orthorhombic MgSeO3 in Pnma, no. 62, Al at the Mg position (Al_Mg) | ML-hybrid DFT (HSE06) (remark: further charges may be stable) | (1+/0) defect level above the top of the valence band 3.46 eV
monoclinic Ba2AgWO6 in C2/m, no. 12, Gd at the Ag position (Gd_Ag) | ML-r2SCAN with HSE06 band edges (remark: further charges may be stable; 4f levels left out) | (1+/0) defect level above the top of the valence band 1.56 eV
tetragonal Ba3SnTe5 in I4/mcm, no. 140, Ni at the Sn position (Ni_Sn) | ML-DD-RSH-CAM (remark: further charges may be stable) | (1+/0) defect level above the top of the valence band 0.01 eV
monoclinic CaZnSi2O6 in C2/c, no. 15, vanadium at the Zn position | ML-r2SCAN with HSE06 band edges (remark: further charges may be stable) | (1+/0) defect level above the top of the valence band 3.87 eV
triclinic FeSi4As4 in P1, no. 1, O at the As position (O_As) | ML-r2SCAN with HSE06 band edges (remark: further charges may be stable) | (1+/0) defect level above the top of the valence band 1.31 eV
Al4C3 in R-3m, interstitial Al | ML-hybrid DFT (HSE06) (remark: further charges may be stable) | (1+/0) defect level above the top of the valence band 2.19 eV
Sr6CaHf(BO3)6 in R-3, B vacancy | ML-r2SCAN with HSE06 band edges (remark: further charges may be stable) | (1+/0) defect level above the top of the valence band 1.72 eV
3C-AlN, O at the N position (O_N) | ML-DD-RSH-CAM (remark: further charges may be stable) | (1+/0) defect level above the top of the valence band 5.25 eV
monoclinic Cu2CdGeTe2S2 in C2, no. 5, Al at the Ge position (Al_Ge) | ML-r2SCAN with HSE06 band edges (remark: further charges may be stable) | (1+/0) defect level above the top of the valence band 0.01 eV
LuNbO4 in P2/c, Mg on Lu's site | ML-hybrid DFT (HSE06) (remark: further charges may be stable) | (1+/0) defect level above the top of the valence band 0.29 eV
monoclinic MgCaO2 in Cm, no. 8, Cl at the O position (Cl_O) | ML-r2SCAN with HSE06 band edges (remark: further charges may be stable) | (1+/0) defect level above the top of the valence band 5.20 eV
rhombohedral BAlSb2 in R3m, no. 160, Sb self-interstitial (Sb_i) | ML-r2SCAN with HSE06 band edges (remark: further charges may be stable) | (1+/0) defect level above the top of the valence band 0.35 eV
MgHf2O5 in Cmcm, Cl on O's site | ML-r2SCAN with HSE06 band edges (remark: further charges may be stable) | (1+/0) defect level above the top of the valence band 5.32 eV
tetragonal Cd5TeS4 in I-4m2, no. 119, Ga at the Cd position (Ga_Cd) | ML-r2SCAN+rVV10 with HSE06 band edges (remark: further charges may be stable) | (1+/0) defect level above the top of the valence band 1.33 eV
stibiocolumbite (NbSbO4), Hf at the Nb position (Hf_Nb) | ML-hybrid DFT (HSE06) (remark: further charges may be stable) | (1+/0) defect level above the top of the valence band 0.45 eV
hexagonal CdSe in P6_3mc, no. 186, Tb at the Cd position (Tb_Cd) | ML-r2SCAN+rVV10 with HSE06 band edges (remark: further charges may be stable; 4f levels left out) | (1+/0) defect level above the top of the valence band 1.56 eV
monoclinic Bi2(SeO3)2(SeO4) in C2/c, no. 15, F at the O position (F_O) | ML-DD-RSH-CAM (remark: further charges may be stable) | (1+/0) defect level above the top of the valence band 3.26 eV
C in Fd-3m, interstitial Li | ML-DFT (r2SCAN) (remark: further charges may be stable) | (1+/0) defect level above the top of the valence band 4.71 eV
GaAl3P4 in P-43m, interstitial H | ML-hybrid DFT (HSE06) (remark: further charges may be stable) | (1+/0) defect level above the top of the valence band 1.50 eV
orthorhombic AgAlO2 in Pna2_1, no. 33, In at the Al position (In_Al) | ML-r2SCAN with HSE06 band edges (remark: further charges may be stable) | (1+/0) defect level above the top of the valence band 0.56 eV
tetragonal Ba5HfTaRhO11 in I4/m, no. 87, Pd at the Rh position (Pd_Rh) | ML-hybrid DFT (HSE06) (remark: further charges may be stable) | (1+/0) defect level above the top of the valence band 1.14 eV
orthorhombic BeZnTe2 in Pbcm, no. 57, I at the Te position (I_Te) | ML-hybrid DFT (HSE06) (remark: further charges may be stable) | (1+/0) defect level above the top of the valence band 2.05 eV
tetragonal GaTa3N6 in I4_1/amd, no. 141, N monovacancy (V_N) | ML-hybrid DFT (HSE06) (remark: further charges may be stable) | (1+/0) defect level above the top of the valence band 1.57 eV